Every entry in this file is a machine-learned estimate of what the listed functional would return, not a calculated or measured result. Some random noise has been added.

For a pair of adjacent defects in hexagonal La2O3 comprising one Cr atom in place of a host La atom and substitutional Br on the O site, we find the ML-predicted HSE06 defect binding energy (pair and separate parts all uncharged, positive means bound) to be 1.0 eV.
At the ML-predicted r2SCAN level, the solute segregation energy (energy with the dopant at its preferred interface site less that with it in the semiconductor) for interstitial Li placed at the K-on-Si(001) interface (remark: an idealized interface) is -0.41 eV.
We consider a single Au interstitial paired with a single Br atom replacing O at nearest-neighbour distance in anatase TiO2, for which the ML-predicted HSE06 pair binding energy (energy of the isolated neutral defects minus that of the neutral pair) is 2.0 eV.
In this work, the relaxed film-substrate work of separation for Os(0001) on W-ended WC(0001) (tungsten carbide structure) with 10.3 Cl atoms per square nanometre where the two meet (remark: not checked against measurements) at the ML-predicted r2SCAN level is about 0.1 J/m2.
For Zn on a host lattice site at the buried interface of Er-covered Si(111) (remark: an idealized interface), the ML-predicted r2SCAN minimum segregation energy (interface minus semiconductor interior, at the most favourable site) is -1.73 eV.
